Estimates, from a fitted model

# ML-estimated formation enthalpy [eV per atom]; ML-estimated melting point T_m [kelvin]; ML-estimated highest phonon frequency [cm^-1]
Ba2Se = -1.60 1500 112
Hf5Al3 = -0.37 2000 395
TbIO = -3.00 1700 488
AsF3 = -2.19 300 686
GdCrS3 = -1.61 1700 372
Li2Be0.2Ni0.8F4 = -2.90 1100 737
Na2Se5 = -0.54 580 253
Ba3Ga2(GeO4)3 = -2.55 1800 872
Ba3MgO4 = -2.90 1800 515
CsZnBr3 = -1.60 680 230
Ru2O3 = -1.00 1600 653
Cs2WO4 = -2.35 1100 910
MnFeO2 = -1.73 1800 456
AgHoF4 = -3.27 1200 442
Ni3Te = -0.17 1300 257
Rb3H2 = -0.23 630 439
Gd1.7202Ho0.1098Ta15O32 = -2.97 2100 801
Mn2SiSe6 = -0.58 1100 395
Tm2CuO4 = -3.06 2000 616
Li2Al = -0.13 810 405
ScFe3 = -0.18 1600 310
La18.57Sm1.5ReO18.43 = -3.01 2200 419
Ti0.92Mn0.08H1.5 = -0.47 1300 1381
melilite-type Nd2Be2GeO7 = -3.19 1900 923